ML-r²SCAN predicts that TiH2 on BeTe(001) has a γ_int of 0.89 J m⁻².
ML-r2SCAN+rVV10 with HSE06 band edges gives nickel disilicide (110)/1L-MoSe2 (remark: this method failed a lab check) an n-type Schottky barrier height of 0.99 eV.